Values estimated by a neural network for real and hypothetical materials (not first-principles results).

Within ML-r²SCAN, SrZrC4 (space group C2/m) is found to have a longitudinal sound speed of 6.44 km/s. Ru2DyGe2 (space group I4/mmm) was studied in ML-r²SCAN, where its colour CIELAB (L*) equals 73.1.